ML estimates for real and hypothetical materials (not calculations).

Within ML-r2SCAN+rVV10, Ca2In4Ga3Se12 (P4/nnc) (evaluated at temperature T = 300 K) is found to have an isotope-pure lattice thermal conductivity (LTC) of 0.8 W/m·K.
Ca2SnGeTe4 (C2/m) was studied in ML-r2SCAN+rVV10, where its isotopically pure average lattice thermal conductivity at room temperature (r2SCAN, BTE) equals 1.2 W/m·K.
Sr4AlTaO8 (P2_1/c) (temperature: 300) was studied in ML-DFT (r2SCAN), where its isotopically pure average lattice thermal conductivity at room temperature (r2SCAN, BTE) equals 1.9 W/m·K.
Within ML-r2SCAN+rVV10, BeCdZn2P4 (Pc) (temperature: 300) is found to have an isotopically pure average lattice thermal conductivity at room temperature (r2SCAN, BTE) of 3 W/m·K.
Within ML-DFT (r2SCAN), Zr3Se3N2 (Cmcm) (evaluated at temperature T = 300 K) is found to have an isotope-pure lattice thermal conductivity (LTC) of 7 W/m·K.
Mg16Zn5Te5S16 (P3m1) was studied in ML-DFT (r2SCAN), where its isotopically pure average lattice thermal conductivity at room temperature (r2SCAN, BTE) equals 8 W/m·K.
Within ML-DFT (r2SCAN), Mg2FeCr3O8 (P2_1) (evaluated at temperature T = 300 K) is found to have an isotope-pure lattice thermal conductivity (LTC) of 23 W/m·K.
cubic ytterbium digermanate (evaluated at temperature T = 300 K) was studied in ML-DFT (r2SCAN), where its isotope-pure lattice thermal conductivity (LTC) equals 7 W/m·K.
CdGa2S4 (I-4) was studied in ML-DFT (r2SCAN), where its isotopically pure average lattice thermal conductivity at room temperature (r2SCAN, BTE) equals 8 W/m·K.
Within ML-DFT (r2SCAN), Ga6USe12 (P-1) (temperature: 300) is found to have an isotopically pure average lattice thermal conductivity at room temperature (r2SCAN, BTE) of 1.2 W/m·K.
PrOCl (praseodymium oxide chloride) (P4/nmm) was studied in ML-DFT (r2SCAN), where its isotopically pure average lattice thermal conductivity at room temperature (r2SCAN, BTE) equals 6 W/m·K.
MgZn4S5 (I-4) (temperature: 300) was studied in ML-r2SCAN+rVV10, where its isotopically pure average lattice thermal conductivity at room temperature (r2SCAN, BTE) equals 21 W/m·K.
Within ML-DFT (r2SCAN), H5C6 (P2_1) (temperature: 300) is found to have an isotopically pure average lattice thermal conductivity at room temperature (r2SCAN, BTE) of 1.8 W/m·K.
Within ML-DFT (r2SCAN), Te2AsP3S4 (C2) (evaluated at temperature T = 300 K) is found to have an isotope-pure lattice thermal conductivity (LTC) of 1.8 W/m·K.
Mn3Cr2FeSn3BrO14 (Ia-3d) (at 300 K) was studied in ML-r2SCAN+U, where its isotope-pure lattice thermal conductivity (LTC) equals 4 W/m·K.
K4Li2Mg3Ge3 (P2) (evaluated at temperature T = 300 K) was studied in ML-DFT (r2SCAN), where its isotope-pure lattice thermal conductivity (LTC) equals 1.1 W/m·K.
Within ML-DFT (r2SCAN), MgGa2O4 (magnesium gallium oxide) (P2_1/c) (evaluated at temperature T = 300 K) is found to have an isotope-pure lattice thermal conductivity (LTC) of 4 W/m·K.
Within ML-r2SCAN+rVV10, MgZn2BeO4 (I-42m) is found to have an isotopically pure average lattice thermal conductivity at room temperature (r2SCAN, BTE) of 30 W/m·K.
Be5Ge5Te2Se8 (P-1) was studied in ML-DFT (r2SCAN), where its isotopically pure average lattice thermal conductivity at room temperature (r2SCAN, BTE) equals 6 W/m·K.
Within ML-DFT (r2SCAN), ThZr2O6 (P2_1) (evaluated at temperature T = 300 K) is found to have an isotope-pure lattice thermal conductivity (LTC) of 4 W/m·K.
Within ML-DFT (r2SCAN), Ba3LaAlSiO8 (Pc) (temperature: 300) is found to have an isotopically pure average lattice thermal conductivity at room temperature (r2SCAN, BTE) of 1.1 W/m·K.
BaGeSe3 (Cmce) (temperature: 300) was studied in ML-r2SCAN+rVV10, where its isotopically pure average lattice thermal conductivity at room temperature (r2SCAN, BTE) equals 0.6 W/m·K.
CdThP2O8 (I-4m2) was studied in ML-DFT (r2SCAN), where its isotopically pure average lattice thermal conductivity at room temperature (r2SCAN, BTE) equals 4 W/m·K.
Cd3MgS4 (P-43m) (evaluated at temperature T = 300 K) was studied in ML-DFT (r2SCAN), where its isotope-pure lattice thermal conductivity (LTC) equals 9 W/m·K.